{"formula": "K2P3", "sg": "Fmmm", "xc": "ML-r2SCAN+rVV10", "c-axis hole effective mass [mₑ]": 1.81}
{"formula": "Hf7Zn2Cd8F48", "sg": "#148", "xc": "ML-DFT (r2SCAN)", "c-axis hole effective mass [mₑ]": 12.9}
{"formula": "Li10Se5S9O6", "sg": "#63", "xc": "ML-r2SCAN+rVV10", "c-axis hole effective mass [mₑ]": 2.29}
{"formula": "K2Tl3Cl5", "sg": "#12", "xc": "ML-r2SCAN+rVV10", "c-axis hole effective mass [mₑ]": 1.22}